{"formula": "ordered BeSn0.5Si0.5P2", "sg": "I-4, tetragonal", "xc": "ML-r2SCAN", "average sound velocity [km/s]": 4.86}